Values estimated by a neural network for real and hypothetical materials

With ML-r2SCAN+rVV10, we obtain for amorphous Si53Ba28B19 oxide (remark: a learned potential made the glass) a Young's modulus E of 48 GPa.

Calculations on the MoNb–a-HfO2 interface with ML-r2SCAN (remark: a learned potential made the glass; this method failed a lab check) yield an effective work function of 3.8 eV.

With ML-r2SCAN, quasi-harmonic to first order, we obtain for Hf4Ga2Pd3Pt9 (P6422) a mean linear thermal expansion coefficient at room temperature from r2SCAN of 9 10⁻⁶/K.

With ML-r2SCAN with HSE06's shift, we obtain for melt-quenched amorphous TiO2-Bi2O3-BaO (molar ratio 63.3:26.6:10.1) (remark: a learned potential made the glass; this method failed a lab check) a predicted Tauc gap energy ET of 3.7 eV.

Calculations on Cr in Cu at 900 K with ML-r2SCAN yield a grain-boundary segregation free energy ΔG_seg of -0.3 eV.

With ML-r2SCAN+rVV10, we obtain for single-layer WSSe (Se side down) supported on Cu (110) a work of separation without relaxation of 0.9 J/m2.

With ML-r2SCAN+rVV10, we obtain for Ca6La3Al9Ga2Sn8O41 (I41/acd) a me* of 0.6 m₀.

Calculations on V2AlO6 (P4_2/mnm) with ML-r2SCAN yield an E_f of -2.8 eV per atom.

With ML-r2SCAN with HSE06 band edges, we obtain for a H interstitial defect (H_i) in NiTe2O5 (Pbcn) (remark: further charges may be stable) an ε(+/0) − Ev of 2.4 eV.

With ML-PBEsol, we obtain for VFGe (Pnma) a modulus of rigidity of 40 GPa.

With ML-r2SCAN, we obtain for the (0001) surface plane of GaRh3 (P6_3/mmc) a workfunction of 4.9 eV.

Calculations on Mn16TiSi15O48 (P1) with ML-r2SCAN+U and HSE06 yield a static dielectric constant ε0 of 9.

With ML-r2SCAN+rVV10, we obtain for AgSrSI (Pna2_1) an E_f of -1.4 eV per atom.

Calculations on a Ni dopant on a Ga site (Ni_Ga) in Ga2TeS2 (I4_1md) (under the most favorable growth conditions for the defect) with ML-r2SCAN+rVV10 with HSE06 band edges (remark: further charges may be stable) yield a formation energy (EF = Eg/2) of 0.9 eV.

With ML-r2SCAN+rVV10, we obtain for melt-quenched amorphous Si0.24C0.35N0.28H0.13 (2.713 g/cc) (remark: a learned potential made the glass) a Young's modulus E of 241 GPa.

With ML-r2SCAN, we obtain for Mg2Pd6Pt (P4_2/mnm) an unscreened plasma frequency of 4.0 eV.